Estimated by a model fitted to DFT

| compound | symmetry | system | theory | remark | result |
|---|---|---|---|---|---|
| monoclinic HfO2 | P21/c | Cd_Hf-H_i complex | ML-HSE06 | shallow levels aren't counted | +1/0 thermodynamic level (from VBM) 0.81 eV |
| 4H-SiC | P63mc | hydrogen atom occupying a silicon site next to a N_Si substitution | ML-HSE06 | shallow levels aren't counted | 0/-1 level, VBM-referenced 1.37 eV |
| corundum (Al2O3) | - | C_i-O_i complex | surrogate HSE06 | shallow levels aren't counted | transition level above valence band (+2/+1) 2.88 eV |